compound & symmetry & theory & result \\
\hline
rhombohedral CsLaTe$_{2}$ & No. 166 & ML-DFT (r2SCAN) & electronic permittivity by r2SCAN 5.54 \\
triclinic NiNb$_{2}$F$_{12}$ & No. 2 & ML-r2SCAN+U+rVV10 and HSE06 & electronic permittivity 2.40 \\
rhombohedral AgSbO$_{3}$ (silver antimonate) & No. 148 & ML-DFT (r2SCAN) & electronic permittivity by r2SCAN 4.45 \\
tetragonal Fr$_{2}$GeAs$_{2}$ & No. 122 & ML-hybrid DFT (HSE06) & electronic permittivity 6.54 \\
hexagonal GaAlSe$_{3}$ & No. 169 & ML-DFT (r2SCAN) & electronic permittivity by r2SCAN 6.07 \\
monoclinic Pb$_{2}$UTeO$_{8}$ & No. 14 & ML-DFT (r2SCAN) & electronic permittivity 4.94 \\
trigonal MnTi$_{2}$S$_{6}$ & No. 164 & ML-hybrid DFT (HSE06) & electronic permittivity 13.5 \\
monoclinic BaNa$_{14}$Ta$_{9}$Sb$_{7}$O$_{48}$ & No. 4 & ML-DFT (r2SCAN) & electronic permittivity by r2SCAN 3.90 \\
tetragonal Ba$_{6}$(BP$_{4}$O$_{16}$)(PO$_{4}$) & No. 120 & ML-hybrid DFT (HSE06) & electronic permittivity 2.65 \\
tetragonal Be$_{2}$AlPN$_{4}$ & No. 121 & ML-hybrid DFT (HSE06) & electronic permittivity 4.26 \\
monoclinic ThB$_{4}$O$_{8}$ & No. 15 & ML-DFT (r2SCAN) & electronic permittivity 3.58 \\
monoclinic BaSnGe$_{3}$O$_{9}$ & No. 6 & ML-DFT (r2SCAN) & electronic permittivity 3.17 \\
Cu4P3Se4 & P-1 & ML-hybrid DFT (HSE06) & electronic permittivity 8.2 \\
tetragonal ordered MgSe$_{0.75}$S$_{0.25}$ & No. 121 & ML-r2SCAN and r2SCAN+rVV10 & electronic permittivity 4.13 \\
triclinic CsBiO(SO$_{4}$) & No. 2 & ML-DFT (r2SCAN) & electronic permittivity 2.97 \\
K4Np4NbAlO18 & P21/m & ML-HSE06, on the structure from r2SCAN+U & electronic permittivity 3.75 \\
triclinic BaSb$_{2}$F$_{12}$ (barium hexafluoroantimonate) & No. 2 & ML-hybrid DFT (HSE06) & electronic permittivity 2.14 \\
triclinic Rb$_{4}$PaIn$_{2}$P$_{6}$S$_{20}$ & No. 2 & ML-hybrid DFT (HSE06) & electronic permittivity 4.19 \\
LiYGe2O6 & C2/c & ML-DFT (r2SCAN) & electronic permittivity 3.17 \\
orthorhombic Na$_{3}$CrF$_{6}$ (sodium hexafluorochromate(III)) & No. 33 & ML-hybrid DFT (HSE06) & electronic permittivity 1.96 \\
rhombohedral TlAlF$_{6}$ & No. 148 & ML-DFT (r2SCAN) & electronic permittivity by r2SCAN 2.42 \\
monoclinic KHoO$_{2}$ & No. 14 & ML-hybrid DFT (HSE06) & electronic permittivity 3.09 \\
triclinic As$_{2}$P & No. 1 & ML-hybrid DFT (HSE06) & electronic permittivity 11.0 \\
V(CO3)2 & P21/c & ML-hybrid DFT (HSE06) & electronic permittivity 3.70 \\